# ML estimates (not calculations)

formula	space group	functional	optical absorption edge at 10 μm⁻¹ (direct transitions only) [eV]
Ac2BaMgO5	P21	ML-r2SCAN shifted to the HSE06 gap	6.0